Machine-learning estimates, not calculations

Interstitial Fe next to interstitial Fe in zinc-blende GaAs [F-43m] was studied in ML-HSE06, where its E_bind (isolated defects minus complex) for Fe(i)^+ + Fe(i)^+ → (Fe(i)–Fe(i))^2+ equals 0 eV.
Within ML-HSE06, a S–vacancy defect pair (S(O)–V(Ti)) in antiferrodistortive SrTiO3 is found to have an E_bind (isolated defects minus complex) for neutral pair from neutral constituents of 3.56 eV.
In on Zr's site next to Mg on Zr's site in monoclinic ZrO2 [P21/c] was studied in surrogate HSE06, where its E_bind (isolated defects minus complex) for Fermi level at the host's own trapped hole's level equals 0.6 eV.
Within surrogate HSE06, interstitial Si next to interstitial vanadium (V, which isn't a vacancy) in alpha-quartz SiO2 [P3221] is found to have an E_bind (isolated defects minus complex) for Si(i)^0 + vanadium(i)^0 → (Si(i)–vanadium(i))^0 of 2.56 eV.
A F–Cr defect pair (F(O)–Cr(i)) in bixbyite In2O3 [Ia-3, #206] was studied in ML-HSE06, where its E_bind (isolated defects minus complex) for F(O)^+ + Cr(i)^+ → (F(O)–Cr(i))^2+ equals -0.35 eV.
Within estimated HSE06, a Ga–Re defect pair (Ga(B)–Re(B)) in h-BN is found to have an E_bind (isolated defects minus complex) for E_F at midgap of 0.41 eV.
Al on Si's site next to Al on Si's site in beta-Si3N4 [P63/m] was studied in ML-estimated HSE06, where its E_bind (isolated defects minus complex) for Al(Si)^0 + Al(Si)^0 + h⁺ → (Al(Si)–Al(Si))^+ equals 0.33 eV.
Within surrogate HSE06, a Mg–Mo defect pair (Mg(In)–Mo(In)) in ZB InP is found to have an E_bind (isolated defects minus complex) for E_F at the CBM of 0.05 eV.
A Ge–K defect pair (Ge(C)–K(C)) in diamond (C) was studied in ML-predicted HSE06, where its E_bind (isolated defects minus complex) for E_F at midgap equals 2.07 eV.
Within ML-estimated HSE06, N on O's site next to S on O's site in θ-Al2O3 [C2/m] is found to have an E_bind (isolated defects minus complex) for N(O)^2+ + S(O)^2+ → (N(O)–S(O))^4+ of 0.89 eV.
Within ML-HSE06, I on Si's site next to Sn on C's site in 4H-SiC [P63mc] is found to have an E_bind (isolated defects minus complex) for neutral pair from neutral constituents of 0.7 eV.
P on Si's site next to interstitial vanadium (V, which isn't a vacancy) in diamond cubic Si [Fd-3m] was studied in ML-predicted HSE06, where its E_bind (isolated defects minus complex) for P(Si)^+ + vanadium(i)^0 + e⁻ → (P(Si)–vanadium(i))^0 equals 0.51 eV.
A Fe–La defect pair (Fe(Zn)–La(Zn)) in zinc-blende ZnS was studied in ML-predicted HSE06, where its E_bind (isolated defects minus complex) for E_F at midgap equals 0.19 eV.
Si on Mo's site next to Te on S's site in 2H-MoS2 [P63/mmc] was studied in ML-estimated HSE06, where its E_bind (isolated defects minus complex) for E_F at midgap equals 0.32 eV.
Within ML-HSE06, a Ga–Nb defect pair (Ga(O)–Nb(Ge)) in rutile GeO2 [P4_2/mnm, #136] is found to have an E_bind (isolated defects minus complex) for E_F at the CBM of 0.84 eV.
A Fe–Si defect pair (Fe(Ge)–Si(Ge)) in Ge-I was studied in surrogate HSE06, where its E_bind (isolated defects minus complex) for Fe(Ge)^0 + Si(Ge)^0 → (Fe(Ge)–Si(Ge))^0 equals 0 eV.
Within estimated HSE06, Ga on N's site next to interstitial vanadium (V, which isn't a vacancy) in wurtzite AlN [P63mc] is found to have an E_bind (isolated defects minus complex) for neutral pair from neutral constituents of 2.88 eV.
Within ML-predicted HSE06, a P–Sr defect pair (P(Zn)–Sr(Zn)) in InGaZnO4 [P2/m, #10] (alloy with ordered site occupancy) is found to have an E_bind (isolated defects minus complex) for E_F at midgap of 0.29 eV.
Zn on W's site next to interstitial H in 2H-WS2 [P63/mmc] was studied in ML-estimated HSE06, where its E_bind (isolated defects minus complex) for Zn(W)^- + H(i)^+ → (Zn(W)–H(i))^0 equals 1.18 eV.
Within surrogate HSE06, a Zn–vacancy defect pair (Zn(Hf)–V(O)) in HfZrO4 [Pc, #7] (alloy with ordered site occupancy) is found to have an E_bind (isolated defects minus complex) for neutral pair from neutral constituents of 7.13 eV.
Within ML-HSE06, a W–Fe defect pair (W(Y)–Fe(i)) in C-type Y2O3 is found to have an E_bind (isolated defects minus complex) for W(Y)^- + Fe(i)^0 → (W(Y)–Fe(i))^- of 1.11 eV.
A W–Be defect pair (W(Ga)–Be(i)) in wurtzite GaN [P6_3mc, #186] was studied in estimated HSE06, where its E_bind (isolated defects minus complex) for E_F at midgap equals -1.03 eV.
A Be–Re defect pair (Be(Si)–Re(Zr)) in zircon-type ZrSiO4 was studied in ML-HSE06, where its E_bind (isolated defects minus complex) for E_F at the VBM equals -0.45 eV.
Within estimated HSE06, a N–Cr defect pair (N(O)–Cr(i)) in monoclinic HfO2 is found to have an E_bind (isolated defects minus complex) for N(O)^4+ + Cr(i)^4+ → (N(O)–Cr(i))^8+ of -2.52 eV.